Estimates, from a fitted model

Among its properties, Ho<sub>3</sub>B<sub>5</sub>O<sub>12</sub> has an ML-estimated heat of formation of -3.4 eV per atom. Among its properties, Cd2Ge has an ML-estimated heat of formation of 0.05 eV per atom.